Q: What does ML-r²SCAN give for the (0001) facet of Hf₇Ti₁₅BN₁₈ (R3̄m)?
A: The WF is 5.13 eV.

Q: What does ML-r2SCAN+rVV10 give for C16H14ScN4O2S2 (R-3m)?
A: The conduction-band effective mass is 7.0 m0.

Q: What does ML-HSE give for the (100) facet of beta-NaHSO₄ (from the bulk band edges)?
A: The VBM depth below vacuum is 8.46 eV.

Task: estimate the ML-r2SCAN+rVV10 result for amorphous P₂O₅/TiO₂-doped PbO (12.4 mol% P₂O₅ and 6.7 mol% TiO₂) (remark: a learned potential made the glass).
Answer: tensile modulus 33.0 GPa

Task: estimate the ML-r²SCAN result for intermetallic Y₅Zn₄Cu₅Pd₂ (Pmm2).
Answer: predicted band-gap energy 0.00 eV

Task: estimate the ML-r²SCAN result for CsRbBiF5 (Cmcm).
Answer: hole mass 3.06 m0

Task: estimate the ML-r2SCAN0 result for Ba₂SnO₄ (barium tin oxide) (I4/mmm).
Answer: static dielectric constant κ 15.9

Q: What does ML-r2SCAN+rVV10 with HSE06 band edges give for a Cu-on-Mg substitution in Mg₂ZnTe₃ (magnesium zinc telluride) (Cc) (remark: further charges may be stable)?
A: The trap level Et − Ev (0/−1) is 0.77 eV.

Task: estimate the ML-r2SCAN with HSE06's shift result for amorphous Ta₂O₅/Bi₂O₃-doped TiO₂ (10.9 mol% Ta₂O₅ and 10.3 mol% Bi₂O₃) (remark: a learned potential made the glass; this method failed a lab check).
Answer: predicted Tauc optical gap 3.89 eV

Task: estimate the ML-r²SCAN result for amorphous Al₀.₆₉Si₀.₃₁OxNy (N/(N+O) = 0.45) (remark: a learned potential made the glass).
Answer: static k value 8.8

Task: estimate the ML-r²SCAN result for amorphous Hf52As21In18Ge9 oxide (remark: a learned potential made the glass).
Answer: static k value 14.8

Task: estimate the ML-r²SCAN result for LaSeBr (F-43m).
Answer: bulk modulus B0 47.6 GPa